These calculated values have been blurred a little, so none is exact

Formula; Symmetry; Case; Method; Remark; Result
4H-SiC; P6_3mc; N–H defect pair (N_C–H_i); approximate HSE06; -; binding energy of the complex (EF at midgap, energy released on pairing) 0.44 eV
cubic Y2O3; Ia-3; vacancy-assisted diffusion of substitutional Ti on Y sites, bixbyite, q = -2; approximate r2SCAN; -; barrier to long-range migration in three dimensions 2.87 eV
hexagonal Si3N4; P6_3/m; Sn hopping between interstitial positions, β-phase, q = 0; approximate HSE06; -; ΔEm ([0 0 1] direction) 0.25 eV
Ge-I; -; Sb–vacancy pair (Sb_Ge–V_Ge); approximate HSE06; -; (-/2-) defect level below the bottom of the conduction band 0.43 eV
zinc-blende GaP; F-43m; O–S defect pair (O_P–S_P); approximate HSE06; the host may rearrange around O_P–S_P(0); binding energy of the complex (neutral defects, energy released on pairing) 1.38 eV
low quartz (SiO2); -; Al–B defect pair (Al_Si–B_Si); approximate HSE06; -; binding energy of the complex (Al_Si^{-} + B_Si^{-} → (Al_Si-B_Si)^{2-}, energy released on pairing) -0.55 eV
orthorhombic HfO2; Pca2_1; La–N defect pair (La_Hf–N_O); approximate HSE06; -; binding energy of the complex (La_Hf^{-} + N_O^{3+} → (La_Hf-N_O)^{2+}, energy released on pairing) 0.97 eV
InP; F-43m; La migration by the interstitial mechanism, zinc-blende, charge +3; approximate r2SCAN; -; barrier to long-range migration in three dimensions 0.7 eV
α-GaN; -; C–H defect pair (C_Ga–H_i); approximate HSE06; -; (2+/0) defect level above the top of the valence band 1.64 eV
β-Ga2O3; C2/m; S–Zr defect pair (S_O–Zr_Ga); approximate HSE06; -; (3+/+) defect level above the top of the valence band 1.3 eV
diamond cubic Si; Fd-3m; vacancy–F defect pair (V_Si–F_i); approximate HSE06; -; binding energy of the complex (V_Si^{0} + F_i^{+} → (V_Si-F_i)^{+}, energy released on pairing) 2.25 eV
cubic In2O3; Ia-3; vacancy-assisted diffusion of substitutional Zn on In sites, bixbyite, q = -4; approximate HSE06; The guest and the vacancy have formal charges of one sign, so they may repel, and be kept together only by the definition; barrier to long-range migration in three dimensions 1.86 eV
wurtzite AlN; P6_3mc; O–Zn defect pair (O_N–Zn_Al); approximate HSE06; -; binding energy of the complex (neutral defects, energy released on pairing) 5.4 eV
corundum (Al2O3); -; Ca–Zr defect pair (Ca_Al–Zr_Al); approximate HSE06; -; (+/0) defect level above the top of the valence band 0.9 eV
HfZrO4; Pc; Ta on Hf's site next to a vacancy of Hf, an ordered alloy; approximate HSE06; v_Hf can rearrange into a lower defect; binding energy of the complex (Ta_Hf^{+} + V_Hf^{4-} → (Ta_Hf-V_Hf)^{3-}, energy released on pairing) 1.04 eV
HfSiO4; I41/amd; F on O's site next to Si on Hf's site; approximate HSE06; -; binding energy of the complex (EF at midgap, energy released on pairing) 0.98 eV